Neural-network predictions for possibly hypothetical materials (not first-principles results):

ML-r2SCAN+rVV10 predicts that amorphous Cu95La5 oxynitride with 42% N (remark: a learned potential made the glass) has a Young's modulus of 67 GPa. ML-r2SCAN+rVV10 with HSE06 band edges gives In(101) on top of litharge-structured PbO(001) an electron barrier of 0.74 eV. ML-DFT (r2SCAN) gives DyV8O12 in Imm2 (remark: 4f levels left out) a predicted band gap of 0.05 eV. ML-r2SCANh predicts that Ca6ScAl(BO3)6 in R-3 has a static dielectric constant of 10.7. ML-DFT (r2SCAN) gives YSn3 on top of CdS(10-10) an interface energy of -0.66 J/m². ML-DFT (r2SCAN) predicts that Fe5Pt6W in Immm has a plasma frequency of 4.05 eV. ML-r2SCAN+rVV10 predicts that Fr3RbPt2BiP3 in Pm has a shear modulus of 9.0 GPa. ML-RPBE predicts that the (001) surface plane of Zr4PdSi in P4/mcc has an adsorption energy of O by RPBE of -3.00 eV. ML-r2SCAN+rVV10 predicts that RbNaDy2S4 in I-42m (300 K) has an isotopically pure lattice thermal conductivity of 3.24 W/(m K). ML-DFT (r2SCAN) predicts that Ca3MgAl2Si6Pd16 in Cmm2 has a bulk modulus of 134 GPa. ML-r2SCAN+rVV10 gives amorphous Ge14Te71S15 (remark: a learned potential made the glass) a formation energy of 0.03 eV/atom. ML-DFT (r2SCAN) gives Fe67B11Co17W5 amorphous alloy (remark: a learned potential made the glass) a formation energy of 0.11 eV/atom. ML-DFT (r2SCAN) predicts that Ge3Mg3AgCo2 in P-62m has a shear modulus of 44.5 GPa. ML-DFT (r2SCAN) gives Hf2GeO2 in P-1 a formation energy of -2.48 eV/atom. ML-r2SCAN+rVV10 predicts that amorphous Si47Mg33Ni20 oxide (remark: a learned potential made the glass) has a formation energy of -2.80 eV/atom. ML-DFT (r2SCAN) gives HgVO3Cl in Pnma a static dielectric constant of 15.5.